Rough figures, taken from calculations and perturbed at random

According to approximate HSE06, a complex of one B atom in place of a host C atom and substitutional Mg on the Si site at nearest-neighbour separation in 4H-SiC (remark: B_C–Mg_Si can rearrange into a lower defect) has a distance of the -2/-3 level below the conduction band of 0.42 eV.
According to approximate HSE06, the Ba_Hf-N_O complex in monoclinic HfO2 has an energy of the +2/-1 transition below the conduction band bottom of 3.41 eV.
At the approximate HSE06 level, Ga substituting for Si as a nearest neighbour of Sn substituting for Si in alpha-quartz SiO2 in P3221 (remark: some electrons of Ga_Si–Sn_Si(-2) may be the host's own) shows a E_C − ε(-1/-2) of 0.88 eV.
According to approximate HSE06, a missing gallium atom beside substitutional zinc on the gallium sublattice in crystalline InGaZnO4, with Ga and Zn ordered in rows (remark: the host may rearrange around Zn_Ga–v_Ga(+2); Zn_Ga–v_Ga(+2) has rearranged away from the named sites; Zn_Ga–v_Ga(+1) can rearrange into a lower defect; the host may rearrange around Zn_Ga–v_Ga(+1)) has a transition level below conduction band (+2/+1) of 2.77 eV.
According to approximate HSE06, a H atom at an interstitial site beside Si substituting for Al in theta-Al2O3 has a depth of the +2/0 level below the CBM of 2.48 eV.